These calculated values have been blurred a little, so none is exact

monoclinic HfO2 (space group P21/c), Al on Hf's site next to Ti on Hf's site by approximate HSE06 hybrid DFT -> binding energy of the complex (neutral pair from neutral constituents, positive means attraction) -0.28 eV
4H-silicon carbide, Ga at the Si position adjacent to H in an interstitial position (Ga(Si)–H(i)) by approximate HSE06 hybrid DFT -> (0/-2) thermodynamic transition level above the valence band edge 2.6 eV
wurtzite gallium nitride, Zn at the Ga position adjacent to a Ga monovacancy (ZnGa–VGa) by approximate HSE06 hybrid DFT (remark: Zn_Ga–v_Ga(0) can rearrange into a lower defect; the host may rearrange around Zn_Ga–v_Ga(0); Zn_Ga–v_Ga can rearrange into a lower defect) -> binding energy of the complex (neutral pair from neutral constituents, positive means attraction) 1.7 eV